Estimated by a model fitted to DFT

compound  functional  work of separation [J/m2]
YH2(110)/Nb5Si3(110) junction  ML-predicted r²SCAN+rVV10  2.36